crystal & symmetry & system & functional & result \\
\hline
Ta$_{21}$Se$_{4}$S$_{3}$(20$\bar{1}$) surface & Cm, monoclinic & - & ML-RPBE & adsorption energy of H by RPBE -0.6 eV \\
Au$_{3}$Ir$_{3}$Ga$_{4}$Sc$_{6}$(001) surface & Cmcm, orthorhombic & - & an ML model of the study of adsorption in HSE06 (starting from r2SCAN's structures) & adsorption energy of HCOO by HSE06 -3.0 eV \\
Sn5S8 & P6/mmm & (11-20) surface & ML-RPBE & adsorption energy of O by RPBE 1.3 eV \\
Cu$_{9}$La$_{2}$Sr(11$\bar{2}$2) surface & P$\bar{6}$m2, hexagonal & - & ML-RPBE & adsorption energy of OH by RPBE -1.6 eV \\
AuPd$_{3}$Mg$_{4}$(01$\bar{1}$8) surface & R$\bar{3}$m, rhombohedral & - & an ML model of the study of adsorption in HSE06 (starting from r2SCAN's structures) & adsorption energy of N by HSE06 0.9 eV \\
ordered In$_{1.2}$Ga$_{0.8}$Te$_{5}$(100) surface & I$\bar{4}$, tetragonal & - & an ML model of the study of adsorption in HSE06 (starting from r2SCAN+rVV10's structures) & adsorption energy of CO by HSE06 -0.1 eV \\
Au$_{8}$Pd$_{4}$Zn$_{9}$Mn$_{3}$(10$\bar{1}$0) surface & P6$_{3}$/mmc, hexagonal & - & an ML model of the study of adsorption in HSE06+D4 (starting from r2SCAN's structures) & adsorption energy of H by HSE06+D4 -0.3 eV \\
SnIn$_{2}$BeN$_{4}$(010) surface & Pc, monoclinic & - & ML-RPBE & adsorption energy of CO by RPBE -1.0 eV \\
CuMoMn(001) surface & Pnma, orthorhombic & - & ML-r²SCAN & adsorption energy of C by r2SCAN 1.7 eV \\
Fe2Mn & Cmcm & (010) surface & an ML model of the study of adsorption in HSE06+D4 (starting from r2SCAN's structures) & adsorption energy of O by HSE06+D4 -1.3 eV \\
SnCuBi$_{3}$S$_{7}$(10$\bar{1}$0) surface & P6$_{3}$, hexagonal & - & ML-RPBE & adsorption energy of H by RPBE 0.2 eV \\
Ga$_{3}$Mo$_{2}$V$_{4}$C$_{3}$(001) surface & C2/c, monoclinic & - & ML-RPBE & adsorption energy of CO by RPBE -1.4 eV \\
Rh$_{4}$Sr$_{3}$Si$_{4}$(103) surface & Immm, orthorhombic & - & an ML model of the study of adsorption in HSE06+D4 (starting from r2SCAN+rVV10's structures) & adsorption energy of H by HSE06+D4 -0.8 eV \\
Al$_{3}$MgSc$_{5}$(11$\bar{2}$0) surface & P6$_{3}$/mcm, hexagonal & - & ML-RPBE & adsorption energy of HCOO by RPBE -3.6 eV \\
Ga$_{8}$Ra$_{3}$Sm$_{3}$(001) surface & Immm, orthorhombic & - & ML-r²SCAN & adsorption energy of CO by r2SCAN -1.5 eV \\
Fe4Ti3 & Cm & (010) surface & ML-r²SCAN & adsorption energy of H by r2SCAN -1.0 eV \\
Ru$_{2}$Fe$_{3}$Y(11$\bar{2}$1) surface & P6/mmm, hexagonal & - & ML-r²SCAN & adsorption energy of NH3 by r2SCAN -1.1 eV \\
CsScTeSe & P21/m & (10-1) surface & an ML model of the study of adsorption in HSE06 (starting from r2SCAN+rVV10's structures) & adsorption energy of H by HSE06 1.2 eV \\
MgGe$_{4}$(001) surface & P2$_{1}$/m, monoclinic & - & ML-RPBE & adsorption energy of OOH by RPBE 2.7 eV \\
Zn$_{15}$Ru$_{2}$Ca$_{2}$(01$\bar{1}$2) surface & R$\bar{3}$m, rhombohedral & - & ML-RPBE & adsorption energy of S by RPBE -1.9 eV \\
Sn$_{6}$Co$_{4}$Sc(110) surface & I$\bar{4}$2m, tetragonal & - & ML-r²SCAN & adsorption energy of Cl by r2SCAN -1.8 eV \\
PbIrCe(11$\bar{2}$1) surface & P$\bar{6}$2m, hexagonal & - & ML-RPBE & adsorption energy of CO by RPBE -1.7 eV \\
Y$_{5}$PSe$_{4}$(001) surface & I4/m, tetragonal & - & ML-RPBE & adsorption energy of N by RPBE 0.1 eV \\
ordered MgGe$_{0.5}$Sn$_{0.5}$P$_{2}$(100) surface & I$\bar{4}$, tetragonal & - & an ML model of the study of adsorption in HSE06+D4 (starting from r2SCAN's structures) & adsorption energy of H2O by HSE06+D4 -1.0 eV \\
SnLa$_{2}$CaN(210) surface & P4/mmm, tetragonal & - & an ML model of the study of adsorption in HSE06 (starting from r2SCAN's structures) & adsorption energy of S by HSE06 -3.2 eV \\
GaHf$_{3}$O(130) surface & Cmcm, orthorhombic & - & ML-RPBE & adsorption energy of H by RPBE -1.1 eV \\
NbTiCu$_{6}$Te$_{8}$(001) surface & P$\bar{4}$m2, tetragonal & - & ML-RPBE & adsorption energy of OH by RPBE 0.5 eV \\
ordered BaMg$_{0.2}$Zn$_{0.8}$(101) surface & P4/mmm, tetragonal & - & ML-RPBE & adsorption energy of Cl by RPBE -2.4 eV \\
Zr$_{3}$CTe(110) surface & Cmcm, orthorhombic & - & ML-RPBE & adsorption energy of H by RPBE -1.0 eV \\
zinc metavanadate (ZnV$_{2}$O$_{6}$) & P$\bar{1}$, triclinic & (010) facet & an ML model of the study of adsorption in HSE06 (starting from r2SCAN's structures) & adsorption energy of NH3 by HSE06 -0.9 eV \\
Ba2LaRh & P4/nmm & (001) surface & ML-RPBE & adsorption energy of H by RPBE -0.4 eV \\
RhInGa2 & Cmcm & (150) surface & an ML model of the study of adsorption in HSE06 (starting from r2SCAN's structures) & adsorption energy of H by HSE06 -0.1 eV \\